Machine-learning estimates, not calculations

{"formula": "monoclinic HfO2", "sg": "P21/c", "case": "Te on O's site next to interstitial vanadium (V, which isn't a vacancy)", "xc": "ML-predicted HSE06 hybrid DFT", "pairing energy (energy released on pairing) for Fermi energy at the conduction band edge [eV]": 0.65}
{"formula": "Hf0.5Zr0.5O2 in hafnia's polar orthorhombic form, with Hf and Zr in alternate (001) planes", "case": "gallium replacing an oxygen atom paired with silicon replacing a hafnium atom", "xc": "ML-predicted HSE06", "binding energy evaluated at mid-gap [eV]": 2.66}
{"formula": "A-type La2O3", "case": "Sb_La-Ni_i pair", "xc": "ML-predicted HSE06", "E_B (neutral) [eV]": 0.78}
{"formula": "cubic BN", "case": "Nb on B's site next to Ta on B's site", "xc": "ML-HSE06", "stabilization energy of the pair in Nb_B(0) + Ta_B(-1) → Nb_B–Ta_B(-1) [eV]": 2.25}
{"formula": "wurtzite AlN", "sg": "P63mc", "case": "single Ta atom replacing Al with a single Hf atom replacing Al as its nearest neighbour", "xc": "ML-HSE06", "neutral complex dissociation energy [eV]": 1.28}
{"formula": "InGaZnO4", "sg": "P2/m", "case": "substitutional Ba on the In sublattice next to Hf at an In site, an ordered alloy", "xc": "ML-predicted HSE06", "energy released by the reaction Ba_In(-1) + Hf_In(+1) → Ba_In–Hf_In(0) [eV]": 0.5}
{"formula": "4H-SiC", "case": "K_Si substitution next to a Mg atom occupying a Si site", "xc": "estimated HSE06", "stabilization energy of the pair in K_Si(0) + Mg_Si(-1) → K_Si–Mg_Si(-1) [eV]": 1.15}
{"formula": "zinc-blende ZnS", "sg": "F-43m", "case": "nearest-neighbor pair of a K interstitial and substitutional As on the Zn sublattice", "xc": "ML-HSE06", "pair binding energy at total charge +1 [eV]": 0.44}
{"formula": "diamond", "case": "Be replacing a C atom next to substitutional Li on the C sublattice", "xc": "ML-predicted HSE06", "energy lowering upon pairing, Be_C(0) + Li_C(0) → Be_C–Li_C(0) [eV]": 5.87}
{"formula": "fluorite CaF2", "case": "Si-on-Ca substitution in the first coordination shell of a single Mg atom replacing Ca", "xc": "surrogate HSE06", "binding energy with pair and constituents neutral [eV]": 0.39}
{"formula": "HfSiO4", "sg": "I41/amd", "case": "vacancy on the O sublattice and the Fe_Si substitutional defect side by side", "xc": "ML-predicted HSE06", "binding energy (positive if they attract) (Fe_Si(-1) + v_O(+2) → Fe_Si–v_O(+1)) [eV]": 1.91}
{"formula": "wurtzite GaN", "case": "Sn_Ga-W_Ga complex", "xc": "ML-estimated HSE06", "binding energy (positive if they attract) (Sn_Ga(+1) + W_Ga(+2) → Sn_Ga–W_Ga(+3)) [eV]": -0.87}
{"formula": "zircon (ZrSiO4)", "case": "P on the Si sublattice paired with Ag on the Si sublattice at nearest-neighbour distance", "xc": "ML-estimated HSE06", "energy gain upon Ag_Si(-3) + P_Si(-1) → Ag_Si–P_Si(-4) [eV]": -0.26}
{"formula": "silicon", "case": "As in place of one Si atom next to a Co atom at an interstitial site", "xc": "estimated HSE06", "binding energy for As_Si(+1) + Co_i(0) → As_Si–Co_i(+1) [eV]": -0.08}
{"formula": "beta-Ga2O3", "sg": "C2/m", "case": "single Li interstitial in the first coordination shell of Nb occupying one Ga site", "xc": "ML-predicted HSE06", "binding energy (positive if they attract) (Nb_Ga(0) + Li_i(+1) → Nb_Ga–Li_i(+1)) [eV]": 0.1}
{"formula": "wurtzite ZnO", "sg": "P63mc", "case": "fluorine interstitial beside a N_O substitution", "xc": "estimated HSE06", "energy released by the reaction N_O(+3) + F_i(-1) → N_O–F_i(+2) [eV]": 2.26}
{"formula": "B3 AlAs", "case": "Zn occupying one Al site with substitutional Ge on the Al site as its nearest neighbour", "xc": "ML-HSE06", "pair binding energy for a Fermi level at mid-gap [eV]": 0.36}
{"formula": "bulk 2H-WS2", "case": "Si in place of one W atom next to a vacancy on the S site", "xc": "ML-estimated HSE06", "stabilization energy of the pair in Si_W(-2) + v_S(0) → Si_W–v_S(-2) [eV]": 0.4}
{"formula": "rock-salt MgO", "case": "nearest-neighbour pair of the B-on-Mg substitution and the Nb-on-Mg substitution", "xc": "surrogate HSE06", "binding energy with the Fermi level at the valence band's top [eV]": -0.15}
{"formula": "α-Ge", "case": "1NN complex of the Ga-on-Ge substitution with the Mn interstitial", "xc": "ML-HSE06", "association energy for Ga_Ge(-1) + Mn_i(+1) → Ga_Ge–Mn_i(0) [eV]": 0.54}
{"formula": "Si2N2O", "sg": "Cmc21", "case": "first-neighbour pair formed by a single O vacancy and Zn occupying one Si site", "xc": "ML-predicted HSE06", "pair binding energy for a Fermi level at the conduction band's bottom [eV]": -0.17}
{"formula": "2H-WSe2", "sg": "P63/mmc", "case": "complex of N replacing a Se atom and a Si atom occupying a W site", "xc": "estimated HSE06", "binding energy (positive if they attract) (N_Se(-1) + Si_W(-2) → N_Se–Si_W(-3)) [eV]": -0.86}
{"formula": "α-quartz SiO2", "sg": "P3221", "case": "Mg on Si's site next to Sc on Si's site", "xc": "ML-HSE06", "stabilization energy of the pair in Mg_Si(0) + Sc_Si(-1) → Mg_Si–Sc_Si(-1) [eV]": 1.7}
{"formula": "α-Al2O3", "case": "nearest-neighbor pair of an oxygen interstitial and the aluminum vacancy", "xc": "estimated HSE06", "binding energy (positive if they attract) (v_Al(0) + O_i(+1) → v_Al–O_i(+1)) [eV]": 2.59}
{"formula": "bixbyite Y2O3", "case": "Cu substituting for Y and F at a site normally held by O side by side", "xc": "surrogate HSE06", "binding energy evaluated at mid-gap [eV]": 1.23}
{"formula": "In0.5Ga0.5As, with In and Ga in alternate (001) planes (the real alloy is mostly random)", "case": "Fe at a site normally held by Ga with C at a site normally held by As as its nearest neighbour", "xc": "ML-predicted HSE06", "complex binding energy for total charge 0 [eV]": 0.11}
{"formula": "argutite (GeO2)", "case": "As on Ge's site next to Ca on Ge's site", "xc": "surrogate HSE06", "binding energy for all-neutral constituents [eV]": 3.65}
{"formula": "m-ZrO2", "case": "Mg on Zr's site next to Zn on Zr's site", "xc": "surrogate HSE06", "binding energy of the pair in charge state -1 [eV]": 1.14}
{"formula": "cubic InP", "sg": "F-43m", "case": "Cd on In's site next to Ge on In's site", "xc": "surrogate HSE06", "defect-pair binding energy for Cd_In(-1) + Ge_In(+1) → Cd_In–Ge_In(0) [eV]": 0.32}
{"formula": "anatase TiO2", "case": "nearest-neighbour pair of the Ca_Ti substitutional defect and Ca occupying one Ti site", "xc": "estimated HSE06", "binding energy for E_F pinned at the conduction band's bottom [eV]": -0.47}
{"formula": "rutile SnO2", "case": "Te on O's site next to interstitial Sn", "xc": "ML-estimated HSE06", "fixed-charge binding energy for Te_O(0) + Sn_i(+2) → Te_O–Sn_i(+2) [eV]": 0.52}
{"formula": "2H-MoS2", "case": "substitutional K on the Mo sublattice paired with Sr substituting for Mo", "xc": "ML-HSE06", "binding energy with the Fermi level at the conduction band's bottom [eV]": -0.43}